# Properties predicted by machine learning for possibly hypothetical materials (not first-principles results)

ML-r2SCAN+rVV10 with HSE06 band edges run on ordered CdS₀.₅Se₀.₅ [P3m1, #156], Se-on-S antisite defect (SeS), in the growth that favours it most (remark: further charges may be stable) finished: E_form (E_F at midgap) = -0.04 eV